These calculated values have been blurred a little, so none is exact

Formula; Symmetry; Case; Functional; Remark; Result
zinc-blende GaP; F-43m; Mg on the Ga sublattice with a vacancy on the Ga sublattice as its nearest neighbour; approximate HSE06; Mg_Ga–v_Ga can rearrange into a lower defect; thermodynamic charge transition level (-2/-3) from the valence band 1.1 eV
zinc-blende ZnS; -; Al at a Zn site paired with the S vacancy; approximate HSE06; -; +1/-1 charge-state transition energy above the VBM 2.56 eV
Hf0.5Zr0.5O2 in hafnia's polar orthorhombic form, with Hf and Zr in alternate (001) planes; -; 1NN complex of Mg at a site normally held by Hf with Mg on the Hf sublattice; approximate HSE06; "the host may rearrange around Mg_Hf–Mg_Hf(-2); Mg_Hf–Mg_Hf(-4) can rearrange into a lower defect; Mg_Hf–Mg_Hf(-4) may not be converged"; transition level above valence band (-2/-4) 2.04 eV
zinc-blende CdTe; -; complex of substitutional In on the Cd site and a single Te vacancy at nearest-neighbour separation; approximate HSE06; -; transition level above valence band (+1/-1) 1.37 eV
4H-SiC; -; complex of a single Si vacancy and a single As atom replacing Si at nearest-neighbour separation; approximate HSE06; As_Si–v_Si can rearrange into a lower defect; -1/-2 charge-state transition energy above the VBM 1.73 eV
alpha-quartz SiO2; P3221; N_O substitutional defect directly beside interstitial Cu; approximate HSE06; the host may rearrange around N_O–Cu_i(-2); ε(0/-2) referenced to the valence band edge 6.99 eV
silicon; -; interstitial Si; approximate HSE06; -; +2/0 thermodynamic level (from VBM) 0.28 eV
zinc-blende GaAs; F-43m; Zn-on-Ga substitution paired with the Si_As substitutional defect at nearest-neighbour distance; approximate HSE06; -; thermodynamic -1/-2 level above the valence band 0.9 eV
h-BN; -; substitutional Si on the B sublattice; approximate HSE06; -; transition level above valence band (+1/0) 3.4 eV
θ-Al2O3; C2/m; first-neighbour pair formed by a vacancy on the Al sublattice and the Mg_Al substitutional defect; approximate HSE06; Mg_Al–v_Al can rearrange into a lower defect; -1/-2 ionization level above the VBM 1.34 eV
HfO2; Pca21; N_O substitution next to strontium substituting for hafnium; approximate HSE06; -; energy of the -1/-2 transition above the valence band top 3.13 eV
wurtzite AlN; P63mc; S atom occupying a N site beside a S_N substitution; approximate HSE06; -; transition level above valence band (+2/+1) 4.75 eV